Surrogate-model predictions

Calculations on Ti2GaN(10-10) grown on Ru2B3(10-12) with ML-r2SCAN+rVV10 yield a work of separation (WoS) of 3.64 J m-2.

Calculations on PtIn2(110) grown on BaPdS2(110) with ML-r2SCAN+rVV10 (remark: this method failed a lab check: work of separation) yield a work of separation (WoS) of 0.71 J m-2.

With ML-r2SCAN+rVV10, we obtain for F-43m SiC(110) on Ama2 Sr2GeSe4(010) a work of separation (WoS) of 1.08 J m-2.

With ML-r2SCAN+rVV10, we obtain for HfSi(110) grown on rhombohedral Al2O3(11-23) (remark: this method failed a lab check: work of separation) a work of separation (WoS) of 1.6 J m-2.

Calculations on LuRh2(110) grown on V(110) with ML-r2SCAN+rVV10 yield a work of separation (WoS) of 5.17 J m-2.

Calculations on WSi2(001) grown on BaNb7O9(001) with ML-r2SCAN+rVV10 yield a work of separation (WoS) of 1.52 J m-2.

Calculations on YCu5(10-10) grown on SrSn(111) with ML-r2SCAN+rVV10 yield a work of separation (WoS) of 1.64 J m-2.

With ML-r2SCAN+rVV10, we obtain for Ag(110) grown on RbHoSe2(11-20) (remark: this method failed a lab check: work of separation) a work of separation (WoS) of 0.9 J m-2.

With ML-r2SCAN+rVV10, we obtain for I4/mcm V5Si3(110) on I4/m Ta4N5(001) a work of separation (WoS) of 3.34 J m-2.

With ML-r2SCAN+rVV10, we obtain for Fm-3m ZrB12(110) on I-43m Pd16S7(110) a work of separation (WoS) of 3.24 J m-2.

Calculations on Fm-3m Ag(100) on Fd-3m LaNi2(100) with ML-r2SCAN+rVV10 yield a work of separation (WoS) of 2.16 J m-2.

With ML-r2SCAN+rVV10, we obtain for NdCd(111) grown on Sc2O2S(0001) (remark: this method failed a lab check: work of separation) a work of separation (WoS) of 1.04 J m-2.

Calculations on P4/nmm BaZrN2(001) on P-3m1 MgBe2N2(10-11) with ML-r2SCAN+rVV10 yield a work of separation (WoS) of 0.63 J m-2.

With ML-r2SCAN+rVV10, we obtain for Al(001) on B-ended VB2(0001) (aluminium diboride structure) (remark: this method has passed no lab check, and failed one on pairs that react) an interfacial cleavage energy of 2.98 J m-2.

With ML-r2SCAN+rVV10, we obtain for V(100) grown on HgPo(110) a work of separation (WoS) of 3.02 J m-2.

Calculations on a Li(110) coating on Pd2Si(11−21) with ML-r2SCAN+rVV10 (remark: this method has passed no lab check, and failed one on pairs that react) yield an interfacial cleavage energy of 2.29 J m-2.

With ML-r2SCAN+rVV10, we obtain for I-42d CuAlTe2(001) on P4/nmm PrOI(001) a work of separation (WoS) of 0.23 J m-2.

Calculations on TaON(111) grown on Bi2OS2(001) with ML-r2SCAN+rVV10 yield a work of separation (WoS) of 0.55 J m-2.

Calculations on NbSe2(0001) grown on Hf3Si2(110) with ML-r2SCAN+rVV10 yield a work of separation (WoS) of 2.71 J m-2.

With ML-r2SCAN+rVV10, we obtain for a Na(110) coating on Y-terminated YB2(0001) (remark: this method has passed no lab check, and failed one on pairs that react) an interfacial cleavage energy of 0.93 J m-2.

Calculations on FeRh(110) grown on BaPd(111) with ML-r2SCAN+rVV10 yield a work of separation (WoS) of 2.1 J m-2.

With ML-r2SCAN+rVV10, we obtain for NbGe2(10-10) grown on SmRh(110) a work of separation (WoS) of 3.05 J m-2.

With ML-r2SCAN+rVV10, we obtain for Ru(10-10) grown on BiOCl(001) (remark: this method failed a lab check: work of separation) a work of separation (WoS) of 0.76 J m-2.

Calculations on Mo3Si(110) grown on AgSbF6(110) with ML-r2SCAN+rVV10 (remark: this method failed a lab check: work of separation) yield a work of separation (WoS) of 3.23 J m-2.